ML estimates for known or invented materials (not calculations)

When tetragonal BeNa2O4Ti (space group I-4) is calculated with ML-r2SCAN, the predicted least direct gap is 5.1 eV.
When rhombohedral CoF3 (space group R-3c) is calculated with ML-HSE06, the predicted least direct gap is 4.1 eV.